Estimates for ideal, clean interfaces

[estimated r²SCAN+rVV10] I4/mcm TiSb2(110) on Fm-3m RbF(100) (remark: this method failed a lab check: work of separation): work of separation = 0.3 J m-2
[estimated r²SCAN+rVV10] N-terminated Ta₂N (1̄21̄1) covered by Zn (0001) (remark: this method has passed no lab check, and failed one on pairs that react): work of separation = 2.08 J m-2
[estimated r²SCAN+rVV10] Al₂O₃ (011̄2) (R3̄c) with a BaWO₄ (112) (I4₁/a) overlayer: work of separation = 1.2 J m-2
[estimated r²SCAN+rVV10] Ba₃V₂O₈ (0001) (R3̄m) with an InGaO₃ (0001) (P6₃/mmc) overlayer: work of separation = 0.62 J m-2
[estimated r²SCAN+rVV10] Ru₂Si (001) (Pnma) with a FePt (001) (P4/mmm) overlayer: work of separation = 4.41 J m-2
[estimated r²SCAN+rVV10] Ti(0001) on SiO2(001) (α-cristobalite structure) (remark: this method failed a lab check: a work of adhesion's change between two substrates): work of separation = 3.41 J m-2
[estimated r²SCAN+rVV10] Im-3m Cs(110) on I-42d CuInS2(101) (remark: this method failed a lab check: work of separation): work of separation = 1.11 J m-2
[estimated r²SCAN+rVV10] TlInSe₂ (211) (I4/mcm) with an AgAlS₂ (101) (I4̄2d) overlayer: work of separation = 0.72 J m-2
[estimated r²SCAN+rVV10] I4/mcm Fe2B(211) on I-42d AgAlSe2(110) (remark: this method failed a lab check: work of separation): work of separation = 1.44 J m-2
[estimated r²SCAN+rVV10] K₂Se₃ (110) (Cmc2₁) with an Ag₂ZnSiS₄ (010) (Pc) overlayer: work of separation = 0.58 J m-2
[estimated r²SCAN+rVV10] Ca₄As₂O (001) (I4/mmm) with a LaCuO₂ (011̄2) (R3̄m) overlayer: work of separation = 0.79 J m-2
[estimated r²SCAN+rVV10] LiNbO₃ (112̄0) covered by CoAl (110) (remark: this method failed a lab check: a work of adhesion's change between two substrates): work of separation = 1.38 J m-2
[estimated r²SCAN+rVV10] Re (101̄1) (P6₃/mmc) with a Ti (101̄1) (P6₃/mmc) overlayer: work of separation = 5.85 J m-2
[estimated r²SCAN+rVV10] Fm-3m Au(111) on Pmmn Cu3Ge(001): work of separation = 2.38 J m-2
[estimated r²SCAN+rVV10] Bi₁₂GeO₂₀ (100) (I23) with a BaS (100) (Fm3̄m) overlayer: work of separation = 0.77 J m-2
[estimated r²SCAN+rVV10] Pb (100) (Fm3̄m) with a Mo₃B₂ (100) (P4/mbm) overlayer: work of separation = 2.24 J m-2